tetragonal Br<sub>3</sub>EuFr (I4/mcm)
functional: ML-r2SCAN+rVV10
mean atomic volume: 39.6 Å^3/atom